Estimates, from a fitted model

For each compound: ML-estimated work function [eV]; ML-estimated thermal conductivity κ [W/mK]; ML-estimated formation enthalpy [eV/atom]; ML-estimated mean atomic volume [Å³]; ML-estimated rigidity [gigapascals]
Ca₉Hf₆W₆N₂₆ is 3.9 4.5 -1.26 14.42 65
Ta₀.₉₉Ti₀.₀₁C is 4.1 56 -0.74 10.97 220
CsP2Ru2 is 1.6 11 -0.70 22.5 33.9
Ga₀.₄Si₀.₆ is 4.5 9 -0.02 18.67 47.9
Sn₄SeI₆ is 4.7 0.44 -0.46 35.8 9.8
La₀.₀₆Sr₀.₉₄B₆ is 3.0 22 -0.47 10.65 113
BeMnO₂ [R-3m] is 4.3 10 -2.55 9.17 80
ZrMn₁₂ is 4.2 5.2 -0.09 13.11 80
Yb0.3Pr0.7B5.87 is 2.8 38 -0.50 10.05 104
Ta₂.₇₆Nb₂.₂₄Si₃ is 4.3 21 -0.63 15.75 124
SrSn₂ is 3.8 2.2 -0.53 32.0 21.3
ZrSe0.24S1.76 is 5.3 4.6 -1.73 23.0 26.0